Calculated results with some random noise added

## Ti (P63/mmc), Sn migration by the vacancy mechanism, hcp, on Ti's site, paired with a vacancy of Ti
approximate r2SCAN results
migration barrier (within the (0 0 1) plane): 1.03 eV

## Hf0.5Zr0.5O2 in hafnia's polar orthorhombic form, with Hf and Zr in alternate (001) planes, mobile interstitial Ca with charge +2
approximate HSE06 results
remark: r2SCAN's barrier changed by +0.34 eV from the smaller supercell to the larger, so it may not be converged in the cell's size
long-range migration barrier (along [1 0 0]): 1.34 eV

## Si3N4 (P63/m), S interstitial in charge state 0, β-phase
approximate r2SCAN results
energy barrier for diffusion (excluding formation) (along [0 0 1]): 0.17 eV

## zinc-blende ZnTe, Cl interstitial [+1]
approximate r2SCAN results
remark: The final single points moved r2SCAN's barrier by -0.15 eV, so it depends on the k-points, or on which electronic state a run finds
rate-limiting migration barrier (in all three dimensions): 0.55 eV

## InP (F-43m), Al migration by the vacancy mechanism, zinc-blende, on In's site, paired with a vacancy of In, charge -3
approximate HSE06 results
migration barrier (in all three dimensions): 1.87 eV

## rock-salt MgO, In on interstitial sites with charge +1
approximate r2SCAN results
rate-limiting migration barrier (in all three dimensions): 0.96 eV

## zinc-blende GaSb, diffusing Mn interstitials in the +1 charge state, unpaired electrons: 4
approximate r2SCAN results
energy barrier for diffusion (excluding formation) (in all three dimensions): 0.06 eV

## Y2O3, Al_Y with a neighbouring V_Y in the -3 charge state, bixbyite
approximate HSE06 results
diffusion barrier (in all three dimensions): 2.22 eV

## TaN (P-6m2), vacancy-assisted Ag on Ta sites (with V_Ta), WC-type
approximate r2SCAN results
migration barrier (within the (0 0 1) plane): 3.64 eV

## YOF (R-3m), vacancy-mediated In diffusion, rhombohedral, on Y's site, paired with a vacancy of Y, charge -3
approximate HSE06 results
activation energy for migration (within the (0 0 1) plane): 2.95 eV

## Pt (Fm-3m), Co_Pt–V_Pt complex, fcc
approximate r2SCAN results
remark: In r2SCAN the guest polarises the host, so that the supercell has 24 Bohr magnetons at the lowest form, and 20 at the saddle; The program warned of saddle_point at the lowest form or on the highest hop, so an electronic state may not be the lowest
migration energy (in all three dimensions): 1.06 eV

## rutile TiO2, S on O moving with a neighbouring V_O with charge +2
approximate r2SCAN results
migration barrier (within the (0 0 1) plane): 1.66 eV

## TiC (Fm-3m), migration of interstitial He, rock-salt
approximate r2SCAN results
energy barrier for diffusion (excluding formation) (in all three dimensions): 0.2 eV

## Ir (Fm-3m), Pt_Ir–V_Ir pair, fcc
approximate r2SCAN results
activation energy for migration (in all three dimensions): 3.43 eV

## BeO (P63mc), Mg migration by the interstitial mechanism, wurtzite, charge +2
approximate HSE06 results
remark: In r2SCAN a form with the displaced host atom further from the guest, or the host further rearranged, lies up to 0.2 eV below the lowest compact form
migration barrier (within the (0 0 1) plane): 1.11 eV

## SnO2, Ge_Sn + V_Sn complex with charge -4, rutile
approximate r2SCAN results
remark: r2SCAN's barrier changed by -0.31 eV from the smaller supercell to the larger, so it may not be converged in the cell's size
rate-limiting migration barrier (in all three dimensions): 2.54 eV